All results below come from a machine-learned surrogate that estimates what the named method would give; none is a calculation or measurement. Some random noise has been added.

For the neutral-pair binding energy (positive when the pair is more stable than its separate neutral parts) of substitutional C on the O site next to a single Ta atom replacing Hf in HfO2 (P21/c), ML-predicted HSE06 yields 3.4 eV.
Within ML-predicted HSE06, the neutral binding energy (referenced to the two isolated neutral defects, positive if pairing is favoured) for a complex of Bi occupying one N site and the Cr_Ga substitutional defect at nearest-neighbour separation in wurtzite GaN comes to 1.1 eV.
The predicted complex binding energy (sum of the two neutral formation energies minus that of the neutral pair) for a pair of adjacent defects in CdTe (F-43m) comprising As at a site normally held by Te and substitutional F on the Te site, using ML-predicted HSE06, is 1.64 eV.
For one Ni atom in an interstitial position in the first coordination shell of the Zr_i defect in HfSiO4, we find the ML-predicted HSE06 neutral-state binding energy to be 1.3 eV.
ML-predicted HSE06 puts the defect-pair binding energy for rhombohedral LaAlO3 with a vacant Al site sitting right next to the Ge-on-La substitution (remark: all defects neutral) at 4.4 eV.
The ML-predicted HSE06 value of the neutral-state binding energy for monolayer MoS2 containing a single Ru adatom and a single Fe adatom as nearest neighbours is about 2.7 eV.
Q: What is the ML-predicted HSE06 pairing energy (isolated neutral defects minus neutral pair, positive if bound) for substitutional P on the Cu site and an empty O lattice site on neighbouring sites in Cu2O? A: 1.62 eV.
[ML-predicted HSE06] The neutral-state binding energy for substitutional H on the N site as a nearest neighbour of the Bi_Ga substitutional defect in GaN (P63mc) is 3.5 eV.
Question: For the Co-on-Zr substitution and Nb at an interstitial site side by side in ZrO2, what is the neutral-state binding energy in ML-predicted HSE06? Answer: 7.0 eV.
